Learned estimates of DFT results (not first-principles results):

Calculations on Tm₂O₂S(0001) [P3̄m1] with a ZnS(110) [F4̄3m] overlayer with ML-r2SCAN+rVV10 with HSE06 band edges (remark: 4f levels left out) yield a band offset VBM(ZnS) − VBM(Tm₂O₂S) of 0.22 eV. With ML-DFT (r2SCAN), we obtain for Mo3S4 on β-Ga2O3(100) an interfacial energy of 1.23 J/m². With ML-DFT (r2SCAN), we obtain for Ga₄Sr(100) [I4/mmm, No. 139] an E_vac − EF of 3.72 eV. Calculations on MgCu₂ on GaAs(100) with ML-r2SCAN with HSE06 band edges (remark: this method failed a lab check) yield a ΦBn of 0.48 eV. Calculations on the neutral Vac_S defect in ordered TiSiSe₀.₇₅S₀.₂₅ [P4mm, No. 99] (S-rich conditions) with ML-r2SCAN+rVV10 yield a defect formation energy of 3.68 eV. Calculations on Al₁₂BaO₁₉ [P6₃mc, No. 186] with ML-DFT (r2SCAN) yield a shear modulus of elasticity of 127 GPa. Calculations on H₅C₄N₃O₄ [P1̄, No. 2] (at 300 kelvin) with ML-DFT (r2SCAN) yield a lattice thermal conductivity without isotope scattering of 2.16 W/m·K. Calculations on a film of InSb(100) [F4̄3m] on SrF₂(111) [Fm3̄m] with ML-r2SCAN+rVV10 (remark: this method failed a lab check) yield a separation work of 0.36 J/m². With ML-DFT (PBEsol), we obtain for InHfB(001) [C2/m, No. 12] an E_vac − EF of 4.16 eV. With ML-r2SCAN+rVV10, we obtain for amorphous Ge11Sn12Mg32Sb45 (remark: a learned potential made the glass) a Young's modulus of 43.8 GPa. With ML-DFT (r2SCAN), we obtain for Y₂La₃Si₅(112) [Pnma, No. 62] a surface energy per unit area of 1.07 J/m². Calculations on C₁₁H₁₄N₄O₅ [P1̄, No. 2] with ML-r2SCAN+U yield an average electron effective mass of 8.6 m₀. Calculations on Ti₂MnSe₆ [C2/m, No. 12] with ML-r2SCAN+rVV10 yield a predicted E_gap of 0.00 eV. Calculations on the junction between Ga₀.₂₅In₀.₇₅As and GaSb₀.₅As₀.₅, (001) orientation, at the in-plane lattice constant of InP with ML-HSE06 + spin-orbit coupling (remark: this method failed a lab check) yield a band offset VBM(In₀.₇₅Ga₀.₂₅As) − VBM(GaAs₀.₅Sb₀.₅) of -0.30 eV. With ML-DFT (r2SCAN), we obtain for GaSbTeO₆ [C2, No. 5] (temperature: 300) an isotopically pure average lattice thermal conductivity at 300 K (r2SCAN, BTE) of 6.0 W/m·K. Calculations on ZnS(110) [F4̄3m] with a La₂O₃(0001) [P3̄m1] overlayer with ML-r2SCAN+rVV10 with HSE06 band edges yield a band offset VBM(La₂O₃) − VBM(ZnS) of -1.10 eV. Calculations on a-Ga₃₀Sb₁₁Te₅Se₅₄ with ML-DFT (r2SCAN) (remark: a learned potential made the glass) yield a static dielectric constant of 15.8. With ML-r2SCAN+rVV10 with HSE06 band edges, we obtain for CaMg₂Sb₂(101̄1) [P3̄m1] with a MgO₂H₂(0001) [P3̄m1] overlayer a band offset VBM(MgO₂H₂) − VBM(CaMg₂Sb₂) of -4.51 eV. Calculations on Sb on Sn's site in Hf2Sn4Ta2O13 [C2221] with ML-r2SCAN with HSE06 band edges (remark: further charges may be stable) yield a (+/0) defect level above the top of the valence band of 2.14 eV. With ML-DFT (r2SCAN), we obtain for ScMnY₂S₆(001) [P2₁, No. 4] (from the bulk band edges) an ionization potential of 5.75 eV. With ML-HSE06 + spin-orbit coupling, we obtain for the junction between Ga₀.₅₆₂₅In₀.₄₃₇₅As and InP₀.₁₂₅As₀.₈₇₅, (110) orientation, at the in-plane lattice constant of Ge (remark: this method failed a lab check) a band offset VBM(In₀.₄₃₇₅Ga₀.₅₆₂₅As) − VBM(InAs₀.₈₇₅P₀.₁₂₅) of -0.15 eV. Calculations on the neutral Vac_Ti defect in ordered Hf₀.₇₅Ti₂.₂₅SeS₃ [P2/m, No. 10] (Ti-rich conditions) with ML-r2SCAN+rVV10 yield a defect formation energy of 1.25 eV. With ML-r2SCAN+U and HSE06, we obtain for MnNi₂GeO₆ [P6₃/mcm, No. 193] a high-frequency dielectric constant of 5.26. With ML-hybrid DFT (HSE06), we obtain for the Mn_Ba defect in Ba₃P₆O₆N₈ [P3̄, No. 147] (remark: further charges may be stable) a (0/-) defect level above the top of the valence band of 4.54 eV.